# Approximate values from a learned model for materials that may not exist (not simulated directly)

## BaIn2O4 (P2_1/c), In-site Pt (Pt_In), in the growth that favours it most
ML-r2SCAN with HSE06 band edges results
remark: further charges may be stable
formation energy with Fermi level in mid gap: 1.03 eV

## CuVO3 (R-3), Cu-site Mg (Mg_Cu), in the growth that favours it most
ML-r2SCAN with HSE06 band edges results
remark: further charges may be stable
formation energy with Fermi level in mid gap: 0.27 eV

## SrIn2P2 (R-3m), interstitial H
an ML model of the study of a defect (r2SCAN, against HSE06's band edges) results
remark: further charges may be stable
defect's formation energy in mid-gap, under the growth that favours it: 1.63 eV

## Ga7AlSb8 (F-43m), O on Sb's site, in the growth that favours it most
ML-r2SCAN+rVV10 with HSE06 band edges results
remark: further charges may be stable
formation energy with Fermi level in mid gap: 4.01 eV

## TiGeO4 (Cmmm), interstitial Li
an ML model of the study of a defect (r2SCAN, against HSE06's band edges, with one trapped carrier's self-interaction removed) results
remark: further charges may be stable
defect's formation energy in mid-gap, under the growth that favours it: -0.18 eV

## LiAgSb2Se4 (P2_1/m), interstitial Se (Se_i), in the growth that favours it most
ML-r2SCAN+rVV10 with HSE06 band edges results
remark: further charges may be stable
formation energy with Fermi level in mid gap: 1.25 eV

## Mg3B2N4 (I4_1/a), vacant Mg site (Vac_Mg), in the growth that favours it most
ML-r2SCAN with HSE06 band edges results
remark: further charges may be stable
formation energy with Fermi level in mid gap: 3.74 eV

## Be2SiS2Br4 (Fdd2), Si-site Al (Al_Si)
an ML model of the study of a defect (r2SCAN+rVV10, against HSE06's band edges, with one trapped carrier's self-interaction removed) results
remark: further charges may be stable
defect's formation energy in mid-gap, under the growth that favours it: 0.36 eV

## BiScS3 (P21/m), Br on S's site, in the growth that favours it most
ML-r2SCAN+rVV10 with HSE06 band edges results
remark: further charges may be stable
formation energy with Fermi level in mid gap: 0.14 eV

## ordered Cd0.75Zn0.25Te (P-43m), interstitial Na (Na_i), in the growth that favours it most
ML-r2SCAN+rVV10 with HSE06 band edges results
remark: further charges may be stable
formation energy with Fermi level in mid gap: 0.34 eV

## GaB15As8P8 (C2), vacant Ga site (Vac_Ga), in the growth that favours it most
ML-r2SCAN with HSE06 band edges results
remark: further charges may be stable
formation energy with Fermi level in mid gap: 3.07 eV

## CaSnN2 (R-3m), Sn-site Al (Al_Sn)
an ML model of the study of a defect (r2SCAN+rVV10, against HSE06's band edges, with one trapped carrier's self-interaction removed) results
remark: further charges may be stable
defect's formation energy in mid-gap, under the growth that favours it: 1.42 eV